compound, symmetry, theory, result
orthorhombic Y12Bi3TeS7, "Immm, #71", ML-DFT (r2SCAN), plasma frequency 2.8 eV
Li3In, Fm-3m, ML-DFT (r2SCAN), plasma frequency 6.8 eV
LiYbSn, P-6m2, ML-DFT (r2SCAN), plasma frequency 2.0 eV
monoclinic Ti2Se, "C2/m, #12", "ML-r²SCAN, from the Fermi surface", mean plasma frequency 1.7 eV
hexagonal LaErInGe5Rh9, "P-6m2, #187", "ML-r²SCAN, from the Fermi surface", mean plasma frequency 3.3 eV
tetragonal LaPtGe3, "I4mm, #107", ML-DFT (r2SCAN), plasma frequency 4.4 eV
LaPd6B, R-3m, ML-DFT (r2SCAN), plasma frequency 3.6 eV
ZnCuPd6Rh8, P4/mmm, ML-DFT (r2SCAN), plasma frequency 5.4 eV
Sc3Nb4NiC2S8, Cm, ML-DFT (r2SCAN), plasma frequency 1.6 eV
cubic Zr4O7F, "P-43m, #215", ML-DFT (r2SCAN), plasma frequency 1.9 eV
Sr17Sc3In2Ga6Pd18, Cmmm, ML-DFT (r2SCAN), plasma frequency 2.2 eV
rhombohedral Sr2CaAu9, "R-3m, #166", ML-DFT (r2SCAN), plasma frequency 4.2 eV
cubic Ca2Ni8Al, "I-43m, #217", ML-DFT (r2SCAN), plasma frequency 2.8 eV
monoclinic Ba2Cu2FeO6, "C2/m, #12", ML-r²SCAN+U, plasma frequency 1.4 eV
tetragonal YGa4N4, "I4_1/acd, #142", ML-DFT (r2SCAN), plasma frequency 3.0 eV
Zn2Ga6Ni5Ag6, P4/mmm, ML-DFT (r2SCAN), plasma frequency 6.0 eV